* amorphous Al44Cu32Ta24 oxide: ML-DFT-r2SCAN (remark: a learned potential made the glass) E_form -2.69 eV per atom
* (001)-oriented CaGe4O12Y2 surface (#67): ML-DFT-r2SCAN ionization potential (IP) 5.62 eV
* Au(001) on PbO(001): ML-r2SCAN+rVV10 with HSE06 band edges n-type barrier height 0.97 eV
* P4/nmm NaMgAs(001) on P63mc CdS(10-10): ML-r2SCAN+rVV10 with HSE06 band edges VBO (film − the substrate) 1.27 eV
* LaAlxIn1−xO3 (x = 0.25)/CaZrO3 heterojunction grown on SrTiO3(001): an ML model of a dielectric-dependent hybrid+SOC (remark: this method failed a lab check) VBO (first layer − the second layer) 0.72 eV
* ScSb(110) [F-43m] with a CaTe(100) [Fm-3m] overlayer: ML-r2SCAN+rVV10 with HSE06 band edges VBO (film − the substrate) -0.49 eV
* ReSi4Ti (#65): ML-DFT-r2SCAN predicted bandgap energy 0.00 eV
* Al2Ir2PtTi3Y (#38): ML-DFT-r2SCAN bulk modulus K 164 GPa
* Ca3CdS4 (P-43m): ML-DFT-r2SCAN predicted bandgap energy 3.10 eV
* (10-11)-oriented CuLa2Y3 surface (#191): ML-DFT-r2SCAN work function Φ 2.95 eV
* Ba20NiTe3 (P21/m): ML-DFT-r2SCAN bulk modulus K 10.3 GPa
* (111)-oriented Pb2Rb2Se3 surface (#15): ML-r2SCAN+rVV10 surface energy 0.28 J m-2
* BeSc2Se4 (#62): ML-DFT-r2SCAN electronic part of the relative permittivity at the r²SCAN level 7.50
* GaPO4·H2O (#15), oxygen vacancy: ML-DD-RSH-CAM (remark: further charges may be stable) acceptor level (-/0) above E_v 7.76 eV
* Mg3Te6Y2 (#166): ML-r2SCAN+rVV10 electron effective mass 0.52 mₑ
* AcBiCd2O6 (#146), for T = 300 K: ML-DFT-r2SCAN phonon thermal conductivity of the isotopically pure crystal 2.97 W/(m K)